Estimates, from a fitted model

For each compound: ML-estimated band gap energy [electronvolts]; ML-estimated formation enthalpy [eV/atom]; ML-estimated shear modulus [GPa]; ML-estimated high-frequency dielectric constant; ML-estimated temperature of fusion [K]
Sr3Ge2Fe6O16 2.30 -2.16 45 4.18 1577
triclinic Ga₃Ca₃N₅ [#2] 2.82 -0.89 66 5.3 1780
CsLaW₂O₅.₈₈S₀.₁₂ 0.94 -2.54 64 5.6 1767
AgCd₂LuS₄ 2.11 -1.09 20 5.9 1390
tetragonal CeCl₄O₁₂ [#86] 4.29 -0.59 11 2.91 431
CeCd₀.₇Sb₁.₇₅Ge₀.₂₅ 0.26 -0.78 29 15.7 1396
cubic Mn₃K₃I₄Se₄ [#225] 1.76 -1.05 8 4.82 908
K₁.₃Rb₀.₇ZnCl₄ 6.14 -1.98 7.3 2.49 740
Pb₃MnBaO₉ 1.56 -1.54 39 5.2 1410
Al₂Ca₂SrN₄ 3.35 -1.32 68 4.88 1865
Nd0.24Dy2.76Al0.5SiS7 2.56 -1.87 35 6.2 1602
ErTe0.06W1.94BiO9 [Pnma] 3.23 -2.37 49 4.93 1481
Cs₃PTe₃O₁₃ 3.26 -1.70 29 3.02 1087
CaNiAs₀.₃P₁.₇O₇ 4.53 -2.50 50 2.87 1482
Cs2Mg0.85Cd0.15Ge3Se8 2.14 -0.81 10 5.0 908
PdBaO₂ 1.69 -1.88 25 4.74 1759
Ba2Be0.9Mg0.1Sb2 0.85 -0.89 20 9.4 1398
Tl₁.₉₈Na₀.₀₂GePbS₄ 2.02 -0.47 10 7.8 878
trigonal CeN₂Na₂ [#164] 1.79 -0.88 46 6.2 1416
In₈Se₁₀.₂Te₄.₈ 1.54 -0.49 13 7.9 1007
SiO0.08C0.92Cl3F3 7.35 -1.70 3.8 2.13 238
tetragonal Na₃.₄K₀.₆I₂O [#139] 3.50 -1.50 12 3.01 898
La4Ti0.05Se2.95O4 1.75 -3.09 32 6.9 1794
V₂HfSrO₈ 2.99 -2.97 37 3.71 1814